* amorphous C68B32 oxynitride with 10% N: ML-r2SCAN (remark: a learned potential made the glass) low-frequency dielectric constant 4.97
* amorphous HfO2-SiO2-Ta2O5 (30.3 mol% SiO2 and 8.1 mol% Ta2O5, balance HfO2): ML-r2SCAN with HSE06's shift (remark: a learned potential made the glass; this method failed a lab check) estimated Tauc gap 5.21 eV
* LaIr3Ge2 in P6/mmm: ML-r2SCAN B0 195 GPa
* Nb2In5S2Br9O2 in P1: ML-HSE06 ε_inf 5.74
* crystalline Hf3NbN4 on amorphous Al2O3 with 4.5 O/nm² between them: ML-r2SCAN (remark: a learned potential made the glass; this method failed a lab check) effective metal work function 4.46 eV
* amorphous Fe70Co15B15: ML-r2SCAN (remark: a learned potential made the glass) ρ 7.60 g cm⁻³
* SrYAlSe4 in P21/m: ML-r2SCAN+rVV10 hole eff. mass 0.61 m₀
* amorphous Se67Sb13S12Ge8: ML-r2SCAN+rVV10 (remark: a learned potential made the glass) tensile modulus 14.5 GPa
* Na3ZrBiB2O8 in P-1: ML-PBEsol+U (remark: without LO-TO splitting) highest Γ-point phonon frequency 1243 cm^-1
* SrCuScTe3 in Pnma, (021) surface: ML-r2SCAN surface energy per unit area 0.42 J m-2
* Ag2HgIBr3 in P-1: ML-r2SCAN+rVV10 hole eff. mass 1.61 m₀
* CaHF in Pmn21: ML-r2SCAN CBM effective mass 0.89 m₀
* MoSSe monolayer (S side down)/IrTe2 interface: ML-r2SCAN+rVV10 with HSE06 band edges (remark: this method failed a lab check) electron injection barrier 0.57 eV
* amorphous SiO2-TeO2-Sc2O3 (46 mol% TeO2 and 7 mol% Sc2O3, balance SiO2): ML-r2SCAN (remark: a learned potential made the glass) formation energy per atom -2.34 eV atom⁻¹
* LiCdNbO4 in Cmcm, (010) surface: ML-r2SCAN+U surface energy per unit area 0.66 J m-2
* ZrSnF6 in P2/c, substitutional Nb impurity at the Zr site: ML-HSE06 (remark: further charges may be stable) charge-state transition level (1+/0) referenced to the VBM 2.40 eV